Estimates, from a fitted model

Columns: ML-estimated total thermal conductivity [W/m·K]; ML-estimated Debye θ [K]; ML-estimated modulus of compression [GPa]; ML-estimated Young modulus [GPa]; ML-estimated hardness [GPa]
Mo2PtS6 is 19.3, 260, 47, 70, 2.99
AlZnGeP3 is 15.1, 444, 80, 124, 8.7
ZnSnP1.81As0.19 is 4.39, 349, 70, 100, 6.2
Ho4In3Pd2 is 9.5, 216, 79, 87, 3.51
Cu3NbS3.88Se0.12 is 3.70, 289, 43, 63, 3.33
TbBi2Cl0.75Br0.25S4 (P4/mmm) is 0.62, 216, 48, 62, 1.36
Ta6Mg9Mo2WO30 is 2.54, 500, 160, 215, 9.8
LiAgS is 1.16, 273, 54, 57, 0.82